# ML estimates for real and hypothetical materials (not first-principles results)

[ML-r2SCAN+rVV10 with HSE06 band edges] Cd(0001) on Zr-ended SrZrO3(101) (orthorhombic perovskite structure): electron barrier = 1.85 eV
[ML-r2SCAN with HSE06 band edges] FeNb₅O₁₄ [P-1, #2], nitrogen on the oxygen site (remark: further charges may be stable): transition level above valence band (0/-1) = 1.50 eV
[an ML model of a dielectric-dependent hybrid with spin–orbit coupling] Sr₀.₅Pb₀.₅Sn₀.₇₅Ti₀.₂₅O₃–BaSnₓTi₁₋ₓO₃ (x = 0.25) heterointerface on CaSnO₃(001) (remark: this method failed a lab check): hole barrier from the first layer into the second = 0.82 eV
[ML-r2SCAN+rVV10] Co (0001)/B-terminated HfB₂ (0001) (aluminium diboride structure) (remark: this method failed a lab check): work of separation = 5.01 J/m²
[ML-DFT-r2SCAN] crystalline Cr3Ca on amorphous HfO2 (remark: a learned potential made the glass; this method failed a lab check): effective work function = 3.43 eV
[ML-DFT-r2SCAN] CaY₃O₄Se₃ (101) surface [Amm2, #38]: surface energy = 0.74 J/m2
[ML-DFT-r2SCAN] strontium pyroniobate [C2, #5]: static permittivity = 34.2
[ML-DFT-HSE06] sinoite (disilicon dinitride oxide), carbon on the nitrogen site (remark: further charges may be stable): transition level above valence band (0/-1) = 2.59 eV
[ML-HSE06 with spin–orbit coupling] GaAs₁₋ₓSbₓ (x = 0.6875)–AlAs heterointerface on GaAs(110) (remark: this method failed a lab check): electron barrier from the first layer into the second = 0.07 eV
[ML-r2SCAN+rVV10] a-Te₀.₉₂N₀.₀₈ (ρ = 2.458 g/cm³) (remark: a learned potential made the glass): formation energy = 0.28 eV/atom
[ML-r2SCAN+rVV10 with HSE06 band edges] NiAl (110)/PtSe₂ monolayer (remark: this method failed a lab check): electron barrier = 1.02 eV
[ML-r2SCAN+rVV10] LaAlO₃ (110) [Pm-3m]/NbO₂ (100) [I4₁/a] interface (remark: this method failed a lab check): work of separation = 1.53 J/m²
[ML-r2SCAN+D3] a-Se₀.₈₃Si₀.₁₂Ga₀.₀₅ (remark: a learned potential made the glass): formation energy = -0.16 eV/atom
[an ML model of a dielectric-dependent hybrid with spin–orbit coupling] PbTiO₃–SrGeO₃ heterointerface on SrTiO₃(001) (remark: this method failed a lab check): electron barrier from the first layer into the second = -1.36 eV
[ML-r2SCAN with HSE06's shift] amorphous silicon aluminum barium bismuth oxynitride (Si₀.₅Al₀.₂₁Ba₀.₁₅Bi₀.₁₄O₁.₃₀₃N₀.₂₄₈) (remark: a learned potential made the glass; this method failed a lab check): predicted Tauc gap = 4.21 eV
[ML-DFT-r2SCAN] Hf₅Ge₃ [P6₃/mcm, #193], Ge–Hf antisite pair, charge: 0: energy to exchange two nearby atoms = 4.86 eV
[an ML model of a dielectric-dependent hybrid with spin–orbit coupling] β-Al0.75In0.5Ga0.75O3/β-Al1.5Ga0.5O3 on β-Ga2O3(001) (remark: this method failed a lab check): hole barrier from the first layer into the second = 0.42 eV
[ML-DFT-HSE06] La₄H₆LiP₃O₆ [P-1, #2]: predicted band gap = 2.37 eV
[ML-rev-vdW-DF2] K₃Ti(O₂)₂F₃ [Cmcm, #63]: predicted band gap = 2.60 eV
[ML-r2SCAN+rVV10] Zr₃BiSe [P3₂12, #153]: bulk modulus = 110 GPa
[ML-r2SCAN+rVV10] Ba₂PoF₂ (100) surface [I4/mmm, #139], from the bulk band edges: ionization energy = 3.46 eV
[ML-r2SCAN+rVV10] Re (0001)/MgGa₂O₄ (001) (spinel structure) (remark: this method failed a lab check): work of separation = 1.10 J/m²
[ML-r2SCAN+rVV10 with HSE06 band edges] Al₅C₃N (0001) [P6₃/mmc]/CuGaSe₂ (110) [I-42d] interface: valence offset (film less substrate) = -0.24 eV
[ML-DFT-HSE06] Sc4PtGeO [Cmcm]: predicted band gap = 0.00 eV
[ML-DFT-r2SCAN] La10Sn5Se8S5O12 [P-1]: bulk modulus = 76 GPa
[ML-DFT-HSE06] amorphous Ge28Sb56S16 (remark: a learned potential made the glass): predicted gap without tail states = 1.28 eV
[ML-r2SCAN with HSE06 band edges] zinc tin trioxide [R3c, #161], fluorine on the oxygen site (remark: further charges may be stable): transition level above valence band (+1/0) = 3.14 eV
[ML-DFT-HSE06] RbSr₃AsO₆ (0001) surface [R-3c, #167], from the bulk band edges: ionization energy = 3.31 eV
[an ML model of a dielectric-dependent hybrid with spin–orbit coupling] YInO₃–SrZrO₃ heterointerface on K₀.₅Ag₀.₅NbO₃(001) (remark: this method failed a lab check): hole barrier from the first layer into the second = 0.68 eV
[ML-DFT-PBEsol] LiPtIn₄ (321) surface [I4/mcm, #140]: surface energy = 0.77 J/m2
[ML-DFT-r2SCAN] calcium hafnium sulfide [R-3, #148]: bulk modulus = 69 GPa
[ML-DFT-r2SCAN] Ni3PdZn4 [P-3m1]: phonon-limited resistivity at 300 K = 5.8 μΩ cm